Predictions of a model fitted to DFT for real and hypothetical materials:

amorphous Al53Hf23La12Mg12 oxide by ML-r²SCAN+rVV10 (remark: a learned potential made the glass) → E 130 GPa
a-P₀.₄₄Si₀.₂₈Ge₀.₁₆S₀.₁₂ by ML-r²SCAN+rVV10 (remark: a learned potential made the glass) → E 56 GPa
amorphous silicon magnesium hafnium oxynitride (Si₀.₆₇Mg₀.₁₉Hf₀.₁₄O₀.₉₂₄N₀.₅₉₁) by ML-r²SCAN+rVV10 (remark: a learned potential made the glass) → E 139 GPa
a-Ta₀.₈₅Ga₀.₁₅Ox by ML-r²SCAN+rVV10 (remark: a learned potential made the glass) → E 89 GPa
a-Se₀.₃₇Te₀.₃₄Ge₀.₂₉ by ML-r²SCAN+rVV10 (remark: a learned potential made the glass) → E 17.8 GPa
amorphous Zn58In32Te10 oxide by ML-r²SCAN+rVV10 (remark: a learned potential made the glass) → E 91 GPa
amorphous La88Ni12 oxynitride with 61% N by ML-r²SCAN+rVV10 (remark: a learned potential made the glass) → E 65 GPa
amorphous C64Si29H7 at 3.098 g/cm³ by ML-r²SCAN+rVV10 (remark: a learned potential made the glass) → E 353 GPa